Approximate values from a learned model for possibly hypothetical materials:

formula & symmetry & system & functional & result \\
\hline
Ta2GeCo(11-22) surface & P6_3/mmc, hexagonal & - & ML-RPBE & adsorption energy of atomic oxygen at the GGA-RPBE level -2.10 eV \\
β-Zr2N2S(10-11) surface & - & - & an ML model of the study of adsorption in HSE06 (starting from r²SCAN's structures) & E_ad of H using HSE06 -0.33 eV \\
Ba3AlSb3 & Cmce & (001) surface & ML-RPBE & adsorption energy of atomic carbon at the GGA-RPBE level 4.25 eV \\
LaNi2Ge3(101) surface & C2/c, monoclinic & - & ML-RPBE & adsorption energy of atomic nitrogen at the GGA-RPBE level 0.11 eV \\
TaNiSe(112) surface & Pnma, orthorhombic & - & ML-RPBE & adsorption energy of atomic hydrogen at the GGA-RPBE level -0.60 eV \\
LaNiGa(100) surface & P4/nmm, tetragonal & - & ML-r²SCAN & DFT-r2SCAN adsorption energy of atomic oxygen -2.62 eV \\
CaZnO2(01-12) surface & P3_121, trigonal & - & an ML model of the study of adsorption in HSE06+D4 (starting from r²SCAN's structures) & adsorption energy ΔE_H calculated with HSE06+D4 -0.30 eV \\
Hf6NiAs2(11-20) surface & P-62m, hexagonal & - & ML-RPBE & adsorption energy of atomic hydrogen at the GGA-RPBE level -1.15 eV \\